Provenance: each value below was estimated by a machine-learned model emulating the named method, and none was calculated or measured. Some random noise has been added.

When Mg occupying one Si site located at the Si(001)/YNi boundary (remark: an idealized interface) is treated with ML-estimated r2SCAN, the interfacial segregation energy is about -2.21 eV.
The pair dissociation energy (energy needed to split the neutral pair into isolated neutral defects) for the 1NN complex of the H interstitial with an extra Nb atom between lattice sites in SiGe, according to ML-estimated HSE06, is 1.33 eV.
The ML-estimated HSE06 result for the neutral complex binding energy of the first-neighbour pair formed by Fe at a site normally held by Ge and a single vacancy in Ge (Fd-3m) is 1.73 eV.
In the ML-estimated r2SCAN description of an interface between EuSi2 (ThSi2 type) and SiGe(001) containing the S interstitial (remark: an idealized interface), the interface segregation energy is -5.4 eV.
For the bulk-to-interface transfer energy (dopant energy at the best interface site minus that in the semiconductor) for Mn at an interstitial site at the SiGe(001) face beneath a layer of amorphous HfO1.22N0.52 (remark: an idealized interface; a learned potential made the glass), the ML-estimated r2SCAN value is -0.84 eV.
ML-estimated r2SCAN puts the segregation energy per atom (most stable interface position minus a position inside the semiconductor) for a substitutional N atom at the boundary between Si(110) and a film of Mo (remark: an idealized interface) at -2.1 eV.
For Sb substituting for Ge paired with W at an interstitial site at nearest-neighbour distance in SiGe, ordered as zinc blende (the real alloy is random), the ML-estimated HSE06 complex binding energy (sum of the two neutral formation energies minus that of the neutral pair) is 0.21 eV.
The ML-estimated HSE06 functional places the pair dissociation energy (energy needed to split the neutral pair into isolated neutral defects) for the 1NN complex of W substituting for Ge with F occupying one Ge site in germanium at about 1.86 eV.
Within ML-estimated r2SCAN, the film-substrate work of separation (including relaxation, with the impurity remaining on the surface where it is more stable) for the TiN(001)/α-MoB-type WB(112) boundary decorated with 0.56 ML of Cl (remark: not checked against measurements) comes to 1.3 J/m2.
[ML-estimated HSE06] The binding energy (cost of moving the two defects far apart, all species neutral) for Si at a site normally held by Hf directly beside an extra vanadium atom between lattice sites in monoclinic HfO2 is 2.73 eV.
The ML-estimated HSE06 functional places the interstitial trapping energy for interstitial Ag added to a vacancy decorated with two S on adjacent substitutional sites in germanium (remark: all defects neutral) at 2.89 eV.
ML-estimated HSE06 | the first-neighbour pair formed by a single P atom replacing As and W at an interstitial site in InGaAs2 | neutral-state binding energy | 0.18 eV
For the Pt_i defect at an interface site in the RhGa/Si(001) stack (remark: an idealized interface), the interfacial segregation energy at the ML-estimated r2SCAN level of theory is -2.5 eV.
ML-estimated r2SCAN | the B-on-Si substitution at the interface of Eu on Si(001) (remark: an idealized interface) | segregation energy (energy change on moving the dopant from inside the semiconductor to its most stable interface site) | -0.9 eV
Within ML-estimated HSE06, the neutral complex binding energy for one Sr atom in place of a host Si atom next to an interstitial S atom in SiGe (F-43m) comes to 1.78 eV.
Applied to the Au(001)/IrO2(100) (rutile structure) junction incorporating Al impurities at 9.4e14 cm⁻² (remark: not checked against measurements), ML-estimated r2SCAN gives the work of separation (relaxed, with the impurity staying on whichever surface gives the lower energy) as 1.8 J/m².
